Estimates, from a fitted model

# ML-estimated out-of-plane lattice constant [ångströms]
CsZrF6 (R-3), 9.69
Hg2GeSb4S10 (P4_2/mbc), 9.83
NaSrAgS2 (I4/mmm), 11.29
RbYO2 (R-3m), 20.54
HfCr0.21Al1.79 (P6_3/mmc), 9.27
PrAl2Pt5 (I4/mmm), 13.52
Ba2MgC6N6Se6 (R-3), 12.33
CrNa0.15Ag0.85S2 (R3m), 21.26
Sr2Si2Sb2OF2 (I4/mmm), 20.58
TbGaNi (P6_3/mmc), 5.02
Nd4InSbTe9 (P4_32_12), 9.81
DyRh2B2C (I4/mmm), 9.45
PtBr2 (P4_2/nmc), 9.48
Pt10CrSb5 (I4/mcm), 9.43
Fe2.76Nb0.24Si (P6_3/mmc), 6.43
Sr2Gd3Mn2Cu2O12 (I4/mmm), 13.42
RbAlF6 (R-3), 9.16
RbAgSe (P4/nmm), 7.67
Cu0.05Ni0.95I2 (R-3m), 25.07
Sr6BiGa(BO3)6 (R-3), 11.18
LaNi2P0.64Sn1.36 (I4/mmm), 11.03
TaGaPd (P-62c), 5.78
BaLaC4N7 (P63mc), 10.40
K8Ge10Bi (P4/nnc), 11.37